compound; space group; method; result
HgPd(BO3)2; R-3; ML-r2SCAN+U; Debye velocity 3.17 km/s
Ca2MgAu4V3; P-4m2; ML-r²SCAN; reflectivity (633 nm) 57.2 %
HfNiAgAl; No. 164; ML-r²SCAN; reflectivity (550 nm) 45.7 %
Sc2F3Cl3; P-6; ML-r²SCAN; volumetric mass density 2.42 g/cm³